* a-Pr0.5Sc0.5O0.91N0.39 on a GaN substrate: ML-r2SCAN with hybrid band edges (remark: a learned potential made the glass; this method failed a lab check; 4f levels left out) electron barrier 0.95 eV
* amorphous Zr0.6Al0.4O1.54N0.17 on 4H-SiC: ML-r2SCAN with hybrid band edges (remark: a learned potential made the glass; this method failed a lab check) electron barrier 0.41 eV
* a-Y0.8Mg0.2O1.4 on a SiGe3 substrate: ML-r2SCAN with hybrid band edges (remark: a learned potential made the glass; this method failed a lab check) electron barrier 2.26 eV
* a-Hf0.6La0.4O1.1N0.47 on a monolayer WS2 substrate: ML-r2SCAN with hybrid band edges (remark: a learned potential made the glass; this method failed a lab check) electron barrier 2.49 eV
* a-Ta0.7Hf0.3O2.35 on a 4H-SiC substrate: ML-r2SCAN with hybrid band edges (remark: a learned potential made the glass; this method failed a lab check) electron barrier 0.45 eV
* amorphous Be2Al2O5 on GaN: ML-r2SCAN with hybrid band edges (remark: a learned potential made the glass; this method failed a lab check) electron barrier 2.85 eV
* amorphous Ba0.8Zr0.2O1.2 on GaN: ML-r2SCAN with hybrid band edges (remark: a learned potential made the glass; this method failed a lab check) electron barrier 1.15 eV
* a-ZrO1.45N0.36 on a GaN substrate: ML-r2SCAN with hybrid band edges (remark: a learned potential made the glass; this method failed a lab check) electron barrier 0.81 eV
* a-Ho0.6Sr0.4O1.3 on a 4H-SiC substrate: ML-r2SCAN with hybrid band edges (remark: a learned potential made the glass; this method failed a lab check; 4f levels left out) electron barrier -0.36 eV
* a-AlPO4 on a monolayer MoSe2 substrate: ML-r2SCAN with hybrid band edges (remark: a learned potential made the glass; this method failed a lab check) electron barrier 2.33 eV
* a-TiO1.71N0.19 on a Ga2AsSb substrate: ML-r2SCAN with hybrid band edges (remark: a learned potential made the glass; this method failed a lab check) electron barrier 0.86 eV
* amorphous In0.6Hf0.4O1.7 on Ge: ML-r2SCAN with hybrid band edges (remark: a learned potential made the glass; this method failed a lab check) electron barrier 0.40 eV
* a-Si0.7Er0.3O1.59N0.18 on a 4H-SiC substrate: ML-r2SCAN with hybrid band edges (remark: a learned potential made the glass; this method failed a lab check; 4f levels left out) electron barrier 2.02 eV
* a-AlO0.6Si0.6 on a monolayer MoTe2 substrate: ML-r2SCAN with hybrid band edges (remark: a learned potential made the glass; this method failed a lab check) electron barrier 1.02 eV
* a-Ge0.8N0.2O2.1 on a 4H-SiC substrate: ML-r2SCAN with hybrid band edges (remark: a learned potential made the glass; this method failed a lab check) electron barrier 0.38 eV
* a-Hf0.5Ga0.5O1.5N0.17 on a GaN substrate: ML-r2SCAN with hybrid band edges (remark: a learned potential made the glass; this method failed a lab check) electron barrier 1.28 eV
* a-Dy0.7Sr0.3O1.35 on a GaN substrate: ML-r2SCAN with hybrid band edges (remark: a learned potential made the glass; this method failed a lab check; 4f levels left out) electron barrier 1.36 eV
* a-Y0.9Sm0.1O1.5 on a 4H-SiC substrate: ML-r2SCAN with hybrid band edges (remark: a learned potential made the glass; this method failed a lab check; 4f levels left out) electron barrier -0.19 eV
* a-Hf0.7Al0.3O1.85 on a monolayer WSe2 substrate: ML-r2SCAN with hybrid band edges (remark: a learned potential made the glass; this method failed a lab check) electron barrier 1.57 eV
* amorphous Lu0.5Si0.5O0.7N0.7 on 4H-SiC: ML-r2SCAN with hybrid band edges (remark: a learned potential made the glass; this method failed a lab check) electron barrier 0.94 eV
* amorphous Dy0.7Zr0.3O1N0.43 on GaN: ML-r2SCAN with hybrid band edges (remark: a learned potential made the glass; this method failed a lab check; 4f levels left out) electron barrier 0.98 eV
* amorphous Ta2Zr2O9 on Si: ML-r2SCAN with hybrid band edges (remark: a learned potential made the glass; this method failed a lab check) electron barrier 0.82 eV
* a-Al0.7Ta0.3O1.8 on a monolayer WS2 substrate: ML-r2SCAN with hybrid band edges (remark: a learned potential made the glass; this method failed a lab check) electron barrier 1.43 eV
* a-Sc0.6Nd0.4O1.09N0.27 on a GaN substrate: ML-r2SCAN with hybrid band edges (remark: a learned potential made the glass; this method failed a lab check; 4f levels left out) electron barrier 1.23 eV